Surrogate-model predictions

{"compound": "P63/mcm Zr5Al3C(10-10) on Pnma CoB(210)", "method": "ML-predicted r2SCAN+rVV10", "work of separation [J/m²]": 3.7}
{"compound": "Ru(10-10)/CoSn2(110) interface", "method": "ML-predicted r2SCAN+rVV10", "work of separation [J/m²]": 3.89}
{"compound": "Cmcm Sr2Ta2O7(010) on R3c BiFeO3(11-20)", "method": "ML-predicted r2SCAN+rVV10", "work of separation [J/m²]": 1.35}
{"compound": "CuPd(110) deposited on V-terminated SrVO3(001) (cubic perovskite structure)", "method": "ML-predicted r2SCAN+rVV10", "remark": "this method has passed no lab check, and failed one on pairs that react", "work of separation [J/m²]": 1.47}
{"compound": "AgAlS2(101)/KAuO2(010) interface", "method": "ML-predicted r2SCAN+rVV10", "work of separation [J/m²]": 0.36}
{"compound": "P-421m BaS3(001) on F-43m Li2AgSb(100)", "method": "ML-predicted r2SCAN+rVV10", "work of separation [J/m²]": 1.36}
{"compound": "Sr(001) on V-ended V3Si(001) (A15 structure)", "method": "ML-predicted r2SCAN+rVV10", "remark": "this method has passed no lab check, and failed one on pairs that react", "work of separation [J/m²]": 1.77}
{"compound": "NiAl(110)/hexagonal CdSe(0001)A interface", "method": "ML-predicted r2SCAN+rVV10", "remark": "this method failed a lab check: work of separation", "work of separation [J/m²]": 1.06}